Output of a DFT surrogate for real and hypothetical materials:

ML-r²SCAN+rVV10 run on TiSnSe₄ (P6̄m2) (remark: probably metallic, and in good metals electrons carry most of the heat) finished: κ_min = 0.44 W m-1 K-1
ML-r2SCAN meta-GGA run on Y₂Ni₅Ir₄ (Fmmm) finished: resistivity scaling figure of merit ρλ for the best axis = 11 ×10⁻¹⁶ Ω m²
ML-HSE06 hybrid DFT run on Mg₃Ta₆Si₄O₂₆ (P6̄2m) finished: n = 1.9
ML-r2SCAN meta-GGA run on La₃AlO₆ (R3̄), neutral vacancy on the oxygen sublattice, O-rich finished: change in total magnetization = 0.0 Bohr magnetons